crystal; symmetry; theory; effective mass of holes [m_e]
HfMg4Ta2VO12; Pm; ML-r2SCAN+U; 14.8
NaCsC2 (sodium cesium carbide); Pnma; ML-DFT-r2SCAN; 3.9